ML-r²SCAN gives oxovanadium(V) phosphate (Ama2, no. 40) an incompressibility of 55 GPa.
ML-r²SCAN gives Mo6ThDy15Se29 (P-3m1, no. 164) an incompressibility of 69 GPa.
ML-r²SCAN predicts that Au2Co12Al6Mg5Pr3 (F-43m, no. 216) has an incompressibility of 96 GPa.
ML-r²SCAN gives GaInScHf (P1, no. 1) an incompressibility of 95 GPa.
ML-r²SCAN gives Cu3CrAl3S8 (P422, no. 89) an incompressibility of 94 GPa.
ML-r²SCAN+rVV10 predicts that NaH28C28N5O9 (P2/m) has an incompressibility of 16 GPa.
ML-r²SCAN+U predicts that WSn4FeVSrO16 (C2/m, no. 12) has an incompressibility of 122 GPa.
ML-r²SCAN predicts that Ca5La2Y3Co2Pd3 (P-1) has an incompressibility of 36 GPa.